crystal; theory; remark; Young's modulus of elasticity [GPa]
amorphous Sb26Se60S14; ML-r2SCAN+rVV10; a learned potential made the glass; 17.9